Estimates, from a fitted model

For each compound: ML-estimated Debye temperature [K]; ML-estimated temperature of fusion [kelvin]; ML-estimated formation energy [eV atom⁻¹]; ML-estimated volume per atom [Å³ per atom]; ML-estimated linear thermal expansion coefficient [10⁻⁶ K⁻¹]
SrAl0.9Y0.1Ge (#187) 260 1418 -0.57 25.5 15
Ce1 Ir4 Te1 201 1986 -0.54 18.49 7.5
Mo1 O9 Se2 (#2) 265 553 -1.00 14.39 23
Ge1 La1 Pd1 235 1559 -0.98 22.4 13
Ta2V3.2Si0.8 394 2252 -0.31 14.87 7.4
Cd1 Na4 Y1 180 553 -0.05 34.1 39
Ir0.9009Al0.0091Se2 245 1514 -0.40 19.31 9
Pb0.94Sn0.06Se0.9Te0.1 175 1245 -0.48 29.1 20
Ga8 Mo1 Nb12 Zr1 379 1894 -0.36 16.88 9
Mg0.8Li0.2 403 790 -0.04 22.4 31
LaPdIn3.99Ga0.01 (#63) 215 1155 -0.60 23.7 16
Ca1 P3 Pt1 350 1444 -0.87 18.48 11
Zr2Os2S7 273 1661 -1.10 18.66 8
Ca3 O5 Si2 Zn2 506 1568 -2.54 14.03 12
TbI 172 1470 -1.20 31.1 20
Mo1 P1 Re2 364 2163 -0.31 13.91 7.1